Ag2In2SnSe6 [Cc, #9], (13-3) facet by ML-r2SCAN+rVV10 => specific surface energy 0.5 J m⁻²
orthorhombic ZnGeN2(010) covered by hexagonal PtSn(10-10) by ML-r2SCAN+rVV10 (remark: this method failed a lab check) => work of separation W_sep 1.5 J m⁻²
Co2ZnSn [Fm-3m, #225] by ML-DFT (PBEsol) => ρ(300 K) 9 μΩ·cm
amorphous As63Al26Ti11 oxide by ML-r2SCAN meta-GGA (remark: a learned potential made the glass) => per-atom formation energy -2.3 eV per atom
CuHTe [P213], (201) surface by ML-r2SCAN+rVV10 => ionization potential (IP) 4.8 eV
SrCu2Sb2 [P4/nmm, #129], copper–antimony anti-site defect pair, charge: 0 by ML-r2SCAN meta-GGA => antisite pair formation energy (nearby sites) 1.7 eV
Pb0.5Sr0.5TiO3/SrTiO3 on a (001) BaSnO3 substrate by an ML model of a dielectric-dependent hybrid+SOC (remark: this method failed a lab check) => CBO (SrTiO3 relative to Sr0.5Pb0.5TiO3) 0.1 eV
RbPd2Sb2 [R-3m, #166], (10-11) facet by ML-r2SCAN+rVV10 => specific surface energy 0.6 J m⁻²
In0.79Sn0.21O1.6 glass by ML-r2SCAN+rVV10 (remark: a learned potential made the glass) => Young modulus 112 GPa
cubic SrF2(110)/orthorhombic BaTiO3(010) heterojunction by ML-r2SCAN+rVV10 with HSE06 band edges => VBO (SrF2 relative to BaTiO3) -3.1 eV
Fm-3m Au(111) on P-3m1 CaMg2Bi2(0001), fit 2 by ML-r2SCAN+rVV10 with HSE06 band edges (remark: this method failed a lab check) => electron barrier height 0.8 eV
amorphous Zn51W27In22 oxide by ML-r2SCAN+rVV10 (remark: a learned potential made the glass) => Young modulus 72 GPa